ML estimates for materials that may not exist (not simulated directly).

Task: estimate the ML-r²SCAN+rVV10 result for C12H12HgI2N2 (No. 2).
Answer: elastic constant C33 17 GPa